Approximate values: calculated results with some random noise added.

The entry for vacancy-mediated Pd diffusion on the Ir sublattice in Ir (iridium) records the approximate r2SCAN meta-GGA activation energy of the diffusion coefficient as about 4.45 eV.
The approximate PBE0 prediction for the trap level Et − Ev (+2/+1) of a substitutional Hf impurity at the Al site paired with a vacant O site (Hf_Al–Va_O) in rhombohedral perovskite LAO is about 4.22 eV.
Note on silicon contacted by amorphous Y0.33Si0.67 (sample 4) with As in place of Si at site 1 of plane 1 (4 neighboring Si atoms): bulk-to-site segregation energy with approximate r2SCAN (VASP, relaxed) is about -0.51 eV.
Note that the approximate r2SCAN meta-GGA interface segregation energy E_seg with respect to bulk Si for Se replacing Ge or Si at the interface between Ge and the Si(110) substrate (0.8×10¹⁴ cm⁻²) is -0.08 eV.
For a system consisting of a substitutional Al impurity at the Zn site paired with a substitutional In impurity at the Zn site (Al_Zn–In_Zn) in ZnSe (zinc(II) selenide), the approximate HSE06 hybrid DFT binding energy Eb (neutral defects, > 0 is attractive) is about -0.1 eV.
The approximate HSE06 hybrid DFT data give the binding energy Eb (neutral defects, > 0 is attractive) for an As-on-Ga antisite paired with a substitutional Sn impurity at the Ga site (As_Ga–Sn_Ga) in GaAs (gallium(III) arsenide) as 0.69 eV.
For the interface segregation energy E_seg with respect to bulk Ge for In_Ge at the GaAs/Ge(001) heterointerface (1.55×10¹⁴ cm⁻²), the approximate HSE06 hybrid DFT value is -0.70 eV.
